At the ML-HSE level, the C self-interstitial in Si5PbC6 (P-43m, #215) (remark: further charges may be stable) shows a transition level ε(1+/0) measured from the VBM of 1.3 eV.
At the ML-HSE level, interstitial H in NaAu(NbO3)4 (P1, #1) (remark: further charges may be stable) shows a transition level ε(1+/0) measured from the VBM of 2.7 eV.
At the ML-DD-RSH-CAM level, interstitial H in Ga2AsP (R3m, #160) (remark: further charges may be stable) shows a transition level ε(1+/0) measured from the VBM of 1.1 eV.
At the ML-HSE level, a Ge-on-As substitution in BaAs2 (Pc, #7) (remark: further charges may be stable) shows a transition level ε(1+/0) measured from the VBM of 0.2 eV.
At the ML-r2SCAN with HSE06 band edges level, a F-on-O substitution in Ti3SiO8 (C222, #21) (remark: further charges may be stable) shows a transition level ε(1+/0) measured from the VBM of 3.7 eV.
At the ML-DD-RSH-CAM level, a S vacancy in Cs3Np2AlB3S12 (Cmcm, #63) (remark: further charges may be stable) shows a transition level ε(1+/0) measured from the VBM of 2.3 eV.
At the ML-HSE level, a Ca-on-Cu substitution in YCuTeS (P2_1/c, #14) (remark: further charges may be stable) shows a transition level ε(1+/0) measured from the VBM of 1.1 eV.
According to ML-DD-RSH-CAM, a Mo-on-Ta substitution in BaTaF7 (Pa-3, #205) (remark: further charges may be stable) has a transition level ε(1+/0) measured from the VBM of 5.3 eV.
According to ML-r2SCAN+rVV10 with HSE06 band edges, a Ga-on-Zn substitution in Tl2ZnSiTe2Se2 (Fmm2, #42) (remark: further charges may be stable) has a transition level ε(1+/0) measured from the VBM of 1.0 eV.
According to ML-HSE, a Pm-on-Ca substitution in calcium magnesium dicarbonate (CaMg(CO3)2) (R-3, #148) (remark: further charges may be stable; 4f levels left out) has a transition level ε(1+/0) measured from the VBM of 5.5 eV.
According to ML-r2SCAN with HSE06 band edges, a La-on-K substitution in potassium metatitanate (K2TiO3) (Cmcm, #63) (remark: further charges may be stable) has a transition level ε(1+/0) measured from the VBM of 4.7 eV.
At the ML-DD-RSH-CAM level, a Sn-on-Mg antisite defect in MgSnAs2 (I-42d, #122) (remark: further charges may be stable) shows a transition level ε(1+/0) measured from the VBM of 1.4 eV.
At the ML-HSE level, a Cl-on-S substitution in RbTmS2 (R-3m, #166) (remark: further charges may be stable; 4f levels left out) shows a transition level ε(1+/0) measured from the VBM of 3.2 eV.
According to ML-r2SCAN with HSE06 band edges, W on Ta's site in Sr2CoTaO6 (Fm-3m) (remark: further charges may be stable) has a transition level ε(1+/0) measured from the VBM of 3.2 eV.
According to ML-r2SCAN with HSE06 band edges, an O-on-As substitution in zinc tin diarsenide (ZnSnAs2) (I-42d, #122) (remark: further charges may be stable) has a transition level ε(1+/0) measured from the VBM of 0.4 eV.
According to ML-HSE, a Mn-on-Al substitution in InAlO3 (P6_3/mmc, #194) (remark: further charges may be stable) has a transition level ε(1+/0) measured from the VBM of 1.6 eV.
At the ML-r2SCAN with HSE06 band edges level, interstitial H in La2Ta3O8S2 (Pnnm, #58) (remark: further charges may be stable) shows a transition level ε(1+/0) measured from the VBM of 0.7 eV.
At the ML-DD-RSH-CAM level, a Se vacancy in K5InRuSe6 (Pa-3, #205) (remark: further charges may be stable) shows a transition level ε(1+/0) measured from the VBM of 1.4 eV.
According to ML-HSE, the Se self-interstitial in SbAsSe4 (P2_1, #4) (remark: further charges may be stable) has a transition level ε(1+/0) measured from the VBM of 0.4 eV.
According to ML-HSE, the O self-interstitial in Cd2MgO3 (Imm2, #44) (remark: further charges may be stable) has a transition level ε(1+/0) measured from the VBM of 0.7 eV.
According to ML-HSE, an Ag vacancy in silver tantalate (AgTaO3) (R-3, #148) (remark: further charges may be stable) has a transition level ε(1+/0) measured from the VBM of 0.3 eV.
According to ML-r2SCAN with HSE06 band edges, Pd on Ca's site in Ca4GeP4 (P42/nmc) (remark: further charges may be stable) has a transition level ε(1+/0) measured from the VBM of 0.4 eV.
At the ML-HSE level, the Mg self-interstitial in magnesium telluride (MgTe) (P3_221, #154) (remark: further charges may be stable) shows a transition level ε(1+/0) measured from the VBM of 2.5 eV.
At the ML-DD-RSH-CAM level, F vacancy in ZnSr2F6 (I4/mmm) (remark: further charges may be stable) shows a transition level ε(1+/0) measured from the VBM of 8.6 eV.
At the ML-r2SCAN with HSE06 band edges level, a Br-on-Se substitution in BiRuSe (P2_1/c, #14) (remark: further charges may be stable) shows a transition level ε(1+/0) measured from the VBM of 0.9 eV.
According to ML-HSE, a Pt-on-Zn substitution in Zn2SeS (R3m, #160) (remark: further charges may be stable) has a transition level ε(1+/0) measured from the VBM of 0.4 eV.
At the ML-DD-RSH-CAM level, a Cr-on-Ga substitution in InGaAsH3 (Imm2, #44) (remark: further charges may be stable) shows a transition level ε(1+/0) measured from the VBM of 0.2 eV.
At the ML-r2SCAN with HSE06 band edges level, a Ba-on-Yb substitution in ytterbium dititanate (Yb2Ti2O7) (C2/m, #12) (remark: further charges may be stable) shows a transition level ε(1+/0) measured from the VBM of 1.0 eV.
At the ML-DD-RSH-CAM level, a N vacancy in C9Cl7NO4Zn (C2/c, #15) (remark: further charges may be stable) shows a transition level ε(1+/0) measured from the VBM of 1.4 eV.
At the ML-r2SCAN with HSE06 band edges level, a Nd-on-Sr substitution in SrMgSbF (P4/nmm, #129) (remark: further charges may be stable; 4f levels left out) shows a transition level ε(1+/0) measured from the VBM of 1.6 eV.
At the ML-r2SCAN with HSE06 band edges level, Al on Mg's site in MgTa2O6 (P42/mnm) (remark: further charges may be stable) shows a transition level ε(1+/0) measured from the VBM of 3.9 eV.
According to ML-HSE, a Mg-on-Sn substitution in stannous telluride (SnTe) (Pnma, #62) (remark: further charges may be stable) has a transition level ε(1+/0) measured from the VBM of 0.0 eV.